Surrogate-model predictions for real and hypothetical materials (not simulated directly):

Compound  Space group  Case  Theory  Result
Ti2AgC  P63/mmc, No. 194  (0001) surface  ML-RPBE  adsorption energy of O by RPBE -3.07 eV
PdSiTe  P213, No. 198  (2 1 0) surface  ML-RPBE  adsorption energy of H by RPBE -0.22 eV
Sr3Mg4Si4  Immm, No. 71  (0 1 0) surface  ML-RPBE  adsorption energy of H by RPBE -0.49 eV
Mg4TiN4  I4/m  (001) surface  ML-RPBE  adsorption energy of OH by RPBE -0.42 eV
Ba3Pt2Au4  C2/m  (010) surface  ML-RPBE  adsorption energy of C by RPBE 3.55 eV
Zn4Ir  I4/m, No. 87  (1 2 1) surface  ML-RPBE  adsorption energy of H by RPBE -0.27 eV
GdRuSi  P4/nmm, No. 129  (0 0 1) surface  ML-r²SCAN  adsorption energy of COOH by r2SCAN -1.87 eV
Sr6GaN  C2/m, No. 12  (1 0 1) surface  an ML model of the study of adsorption in HSE06+D4 (starting from r²SCAN's structures)  adsorption energy of F by HSE06+D4 -3.23 eV
Dy3NiPd  C2/m, No. 12  (2 0 -1) surface  ML-RPBE  adsorption energy of O by RPBE -2.99 eV
MgZr3N  Pmn21, No. 31  (0 1 0) surface  ML-RPBE  adsorption energy of CO by RPBE -2.31 eV
SrBi2O4  C2/m, No. 12  (1 1 -2) surface  ML-RPBE  adsorption energy of H by RPBE 0.82 eV
U2Co3TiSi4  P-4m2  (103) surface  an ML model of the study of adsorption in HSE06 (starting from r²SCAN's structures)  adsorption energy of OH by HSE06 -1.73 eV
SnSe2  I-42d, No. 122  (1 0 1) surface  ML-RPBE  adsorption energy of H by RPBE 0.07 eV
Sr5Ni6  Cmmm, No. 65  (0 1 0) surface  ML-RPBE  adsorption energy of OH by RPBE -1.67 eV
Nb6CN5  C2/m, No. 12  (1 3 1) surface  ML-RPBE  adsorption energy of C by RPBE 2.64 eV
ScPt5Ge  P4/mmm, No. 123  (1 1 1) surface  ML-RPBE  adsorption energy of H by RPBE -0.55 eV
RbTlCoO3  P-1  (111) surface  an ML model of the study of adsorption in HSE06+D4 (starting from r²SCAN's structures)  adsorption energy of CO by HSE06+D4 -0.81 eV
AgCu2PSe4  I-42m, No. 121  (1 0 2) surface  an ML model of the study of adsorption in HSE06 (starting from r²SCAN+rVV10's structures)  adsorption energy of CO by HSE06 -0.48 eV
Co3Al4Ir2Pt6  I4/mmm  (110) surface  an ML model of the study of adsorption in HSE06+D4 (starting from r²SCAN+rVV10's structures)  adsorption energy of CO by HSE06+D4 -2.23 eV
TaSe2  Pmma, No. 51  (1 1 1) surface  an ML model of the study of adsorption in HSE06+D4 (starting from r²SCAN's structures)  adsorption energy of NH3 by HSE06+D4 -1.28 eV
Ag2CdGeTe2S2  C2, No. 5  (1 0 0) surface  an ML model of the study of adsorption in HSE06+D4 (starting from r²SCAN+rVV10's structures)  adsorption energy of CO by HSE06+D4 -0.28 eV
Y2S3  Fddd  (100) surface  ML-RPBE  adsorption energy of Cl by RPBE -0.25 eV
Sc2ZrN3  P-3m1, No. 164  (11-22) surface  an ML model of the study of adsorption in HSE06+D4 (starting from r²SCAN's structures)  adsorption energy of S by HSE06+D4 -2.05 eV
Cd2Ge2SbP3  C2, No. 5  (1 0 0) surface  ML-r²SCAN  adsorption energy of H2O by r2SCAN -0.58 eV
Ni8Mg3Rh3Sn10  P2, No. 3  (1 1 1) surface  ML-RPBE  adsorption energy of H by RPBE -0.50 eV
Ta4NbB6  Cmmm, No. 65  (1 1 1) surface  ML-r²SCAN  adsorption energy of H by r2SCAN -0.61 eV
Y3Pd2  R-3  (0001) surface  ML-RPBE  adsorption energy of CO by RPBE -2.16 eV
Pd3In  P-3m1, No. 164  (01-14) surface  ML-RPBE  adsorption energy of CO by RPBE -1.45 eV
Sc3AgAl3Sn2  P-62m, No. 189  (10-11) surface  an ML model of the study of adsorption in HSE06 (starting from r²SCAN's structures)  adsorption energy of F by HSE06 -2.26 eV
Fe3Rh4P  Im-3m, No. 229  (1 1 0) surface  an ML model of the study of adsorption in HSE06 (starting from r²SCAN's structures)  adsorption energy of H by HSE06 -0.73 eV
Lu6InSn7BiP7  Cm, No. 8  (1 1 -2) surface  ML-RPBE  adsorption energy of OOH by RPBE 2.50 eV
SrPdGa2Si  I4mm, No. 107  (1 1 2) surface  ML-RPBE  adsorption energy of O by RPBE -0.79 eV